Estimated by a model fitted to DFT

According to ML-r2SCAN+rVV10, an orthorhombic Ni₃B(010)/orthorhombic PdSi(111) junction has an ideal work of separation of 4.67 J/m². At the ML-r2SCAN+rVV10 level, an orthorhombic Pd₂B(101)/hexagonal TaS₂(0001) junction shows an ideal work of separation of 1.18 J/m². According to ML-r2SCAN+rVV10, a cubic LuPd(111)/monoclinic CoGe(110) junction has an ideal work of separation of 3.14 J/m². At the ML-r2SCAN+rVV10 level, a rhombohedral CuRhO₂(101̄4)/cubic BaSnO₃(100) junction shows an ideal work of separation of 0.93 J/m². According to ML-r2SCAN+rVV10, a hexagonal NbN(101̄0)/1T-PdTe₂(0001) junction has an ideal work of separation of 0.48 J/m². According to ML-r2SCAN+rVV10, R-3m Pt3Te4(0001) on Pnma Ir2Si(001) has an ideal work of separation of 1.5 J/m². According to ML-r2SCAN+rVV10, an orthorhombic Mo₂C(101)/MAX-phase Ti₂AlN(0001) junction has an ideal work of separation of 4.88 J/m². According to ML-r2SCAN+rVV10, Fe(110) bonded to KMgF₃(110) (remark: this method failed a lab check: a work of adhesion's change between two substrates) has an ideal work of separation of 0.7 J/m². At the ML-r2SCAN+rVV10 level, a tetragonal MoO₂(101)/α2-Ti₃Al(0001) junction shows an ideal work of separation of 4.39 J/m². According to ML-r2SCAN+rVV10, a half-Heusler VFeSb(110)/tetragonal CuAlSe₂(101) junction has an ideal work of separation of 1.28 J/m². According to ML-r2SCAN+rVV10, P-43m Cu3TaSe4(110) on P-3m1 Cs2PtC2(10-10) has an ideal work of separation of 0.38 J/m². According to ML-r2SCAN+rVV10, Im-3m Nb(100) on R-3c Al2O3(0001) (remark: this method failed a lab check: work of separation) has an ideal work of separation of 2.31 J/m². At the ML-r2SCAN+rVV10 level, a cubic Pd₁₃Te₃(111)/B2 TbMg(111) junction shows an ideal work of separation of 3.91 J/m². At the ML-r2SCAN+rVV10 level, a CrB-type TaB(001)/cubic SrPd₂(110) junction shows an ideal work of separation of 3.51 J/m². At the ML-r2SCAN+rVV10 level, a cubic YZn(100)/tetragonal ZnGeAs₂(100) junction (remark: this method failed a lab check: work of separation) shows an ideal work of separation of 2.6 J/m². At the ML-r2SCAN+rVV10 level, Pnnm InS(100) on Im-3 IrP3(100) shows an ideal work of separation of 0.48 J/m².